Surrogate-model predictions

Within ML-estimated r2SCAN+rVV10, rhombohedral Ti₅Al₂C₃ (0001) covered by B2 ErMg (110) is found to have a W_sep of 3 J/m2. Within ML-estimated r2SCAN+rVV10, B2 TbMg (110) covered by tetragonal Pd₄Se (100) is found to have a W_sep of 3.8 J/m2. Within ML-estimated r2SCAN+rVV10, cubic GeTe (100) covered by tetragonal WB (112) (remark: this method failed a lab check: work of separation) is found to have a W_sep of 1.7 J/m2. Within ML-estimated r2SCAN+rVV10, tetragonal TmOI (001) covered by hexagonal LaZn₅ (0001) (remark: this method failed a lab check: work of separation) is found to have a W_sep of 0.6 J/m2. Within ML-estimated r2SCAN+rVV10, Pm-3m FeNi3(111) on P-3m1 MgCl2(0001) (remark: this method failed a lab check: work of separation) is found to have a W_sep of 0.3 J/m2. trigonal PtSe₂ (0001) covered by monoclinic CoGe (100) was studied in ML-estimated r2SCAN+rVV10, where its W_sep equals 1 J/m2. Within ML-estimated r2SCAN+rVV10, cubic PbSe (111) covered by cubic VH₂ (111) (remark: this method failed a lab check: work of separation) is found to have a W_sep of 0.5 J/m2. Within ML-estimated r2SCAN+rVV10, Ccce AuSn4(001) on P-6m2 TaN(10-10) is found to have a W_sep of 0.9 J/m2. Within ML-estimated r2SCAN+rVV10, hexagonal Co (101̄0) covered by cubic Laves phase ScNi₂ (100) is found to have a W_sep of 3.9 J/m2. tetragonal Ba₂ZnN₂ (001) covered by cubic Laves phase ScNi₂ (100) was studied in ML-estimated r2SCAN+rVV10 (remark: this method failed a lab check: work of separation), where its W_sep equals 2 J/m2. Within ML-estimated r2SCAN+rVV10, Fd-3m HfW2(110) on P63/mcm Y5Ge3(10-10) is found to have a W_sep of 3.6 J/m2. orthorhombic BaSiO₃ (001) covered by monoclinic TaSb₂ (201̄) was studied in ML-estimated r2SCAN+rVV10 (remark: this method failed a lab check: work of separation), where its W_sep equals 0.4 J/m2. Pm-3m ScPt3(100) on Im-3m W(110) was studied in ML-estimated r2SCAN+rVV10, where its W_sep equals 5.1 J/m2. trigonal Tm₂O₂S (011̄1) covered by tetragonal CuAu (101) was studied in ML-estimated r2SCAN+rVV10 (remark: this method failed a lab check: work of separation), where its W_sep equals 1.2 J/m2. Within ML-estimated r2SCAN+rVV10, Ni (001) bonded to BaWO₄ (101) (remark: this method failed a lab check: a work of adhesion's change between two substrates) is found to have a W_sep of 0.9 J/m2. bcc Mo (100) covered by trigonal Ag₂F (101̄0) was studied in ML-estimated r2SCAN+rVV10, where its W_sep equals 3 J/m2. I4/mmm Ba2ZrO4(001) on Cmcm BaZnOS(010) was studied in ML-estimated r2SCAN+rVV10, where its W_sep equals 0.4 J/m2. Within ML-estimated r2SCAN+rVV10, bcc Li (110) covered by cubic La (110) is found to have a W_sep of 1.2 J/m2. Within ML-estimated r2SCAN+rVV10, F-43m CdS(111)A on Cmm2 V2MoO8(010) is found to have a W_sep of 0.5 J/m2. Within ML-estimated r2SCAN+rVV10, tetragonal ZnGeP₂ (110) covered by cubic RuAl (100) (remark: this method failed a lab check: work of separation) is found to have a W_sep of 4.5 J/m2. Within ML-estimated r2SCAN+rVV10, Fm-3m PbTe(100) on Immm Rb2PtS2(001) is found to have a W_sep of 0.3 J/m2. Within ML-estimated r2SCAN+rVV10, monoclinic ScNbO₄ (110) covered by orthorhombic Si₂N₂O (110) is found to have a W_sep of 2.1 J/m2. Within ML-estimated r2SCAN+rVV10, monoclinic Zn₃Mo₂O₉ (001) covered by fcc Au (111) (remark: this method failed a lab check: work of separation) is found to have a W_sep of 0.8 J/m2. β-Ta₂N (112̄1̄) covered by cubic RuAl (111) was studied in ML-estimated r2SCAN+rVV10, where its W_sep equals 4.6 J/m2. tetragonal MoO₂ (100) covered by orthorhombic Pd₂B (110) was studied in ML-estimated r2SCAN+rVV10, where its W_sep equals 1.1 J/m2. Within ML-estimated r2SCAN+rVV10, cubic CaO (100) covered by cubic Nb₃Ge (100) (remark: this method failed a lab check: work of separation) is found to have a W_sep of 1.3 J/m2. R-3m B(01-12) on Fm-3m CaO(100) was studied in ML-estimated r2SCAN+rVV10, where its W_sep equals 1.8 J/m2. cubic KZnF₃ (110) covered by tetragonal LaCuOS (102) was studied in ML-estimated r2SCAN+rVV10, where its W_sep equals 0.9 J/m2. Within ML-estimated r2SCAN+rVV10, cubic Ge (110) covered by perovskite KMgH₃ (110) is found to have a W_sep of 1.4 J/m2. Within ML-estimated r2SCAN+rVV10, I-42d MgSiAs2(001) on Fm-3m LiF(100) is found to have a W_sep of 0.2 J/m2. Within ML-estimated r2SCAN+rVV10, P63/mmc TaS2(0001) on Im-3m Nb(110) is found to have a W_sep of 3 J/m2. Within ML-estimated r2SCAN+rVV10, cubic BN (110) covered by Chevrel-phase Mo₃Te₄ (011̄2) (remark: this method failed a lab check: work of separation) is found to have a W_sep of 0.3 J/m2.